Estimates for ideal, clean interfaces

* Au(100) [Fm3̄m]/ZrRh₃(110) [Pm3̄m] junction: estimated r2SCAN+rVV10 work of separation 3.53 J/m²
* Ca(111) on Si3N4(10−10) (β-silicon nitride structure): estimated r2SCAN+rVV10 (remark: this method failed its lab check) work of separation 1.9 J/m²
* ZrN(100) [Fm3̄m]/OsAl₂(101) [I4/mmm] junction: estimated r2SCAN+rVV10 (remark: this method failed a lab check: work of separation) work of separation 2.4 J/m²
* IrO₂(110) [P4₂/mnm]/Li₃As(101̄0) [P6₃/mmc] junction: estimated r2SCAN+rVV10 (remark: this method failed a lab check: work of separation) work of separation 1.93 J/m²
* Mo(100) [Im3̄m]/LaGa₂(0001) [P6/mmm] junction: estimated r2SCAN+rVV10 work of separation 3.73 J/m²
* NbPd₃(101) [I4/mmm]/Pd₂Si(112̄1) [P6̄2m] junction: estimated r2SCAN+rVV10 work of separation 3.73 J/m²
* HfSiS(001) [P4/nmm]/ZrO₂(100) [P4₂/nmc] junction: estimated r2SCAN+rVV10 (remark: this method failed a lab check: work of separation) work of separation 0.8 J/m²
* PrPt₂(100) [Fd3̄m]/ZrPtGe(100) [Pnma] junction: estimated r2SCAN+rVV10 work of separation 3.96 J/m²
* Ni₃Si(111) [Pm3̄m]/Na₃P(0001) [P6₃/mmc] junction: estimated r2SCAN+rVV10 (remark: this method failed a lab check: work of separation) work of separation 0.9 J/m²
* Fm-3m Au(100) on Fm-3m SrCl2(110): estimated r2SCAN+rVV10 (remark: this method failed a lab check: work of separation) work of separation 0.53 J/m²
* Tm₂O₂S(011̄1) [P3̄m1]/GaF₃(011̄2) [R3̄c] junction: estimated r2SCAN+rVV10 work of separation 0.92 J/m²
* TiSi₂(111) (C54 structure) covered by Nb(110): estimated r2SCAN+rVV10 (remark: this method has passed no lab check, and failed one on pairs that react) work of separation 3.73 J/m²
* MnIr(110) [P4/mmm]/Li₂S(111) [Fm3̄m] junction: estimated r2SCAN+rVV10 (remark: this method failed a lab check: work of separation) work of separation 1.18 J/m²
* Ir₂Si(010) [Pnma]/TaB₂(101̄1) [P6/mmm] junction: estimated r2SCAN+rVV10 work of separation 3.59 J/m²
* P63/mmc Ru(10-10) on R3m NiS(11-20): estimated r2SCAN+rVV10 work of separation 3.23 J/m²
* ZrC(001) (rock salt structure) covered by Os(0001): estimated r2SCAN+rVV10 (remark: this method has passed no lab check, and failed one on pairs that react) work of separation 3.41 J/m²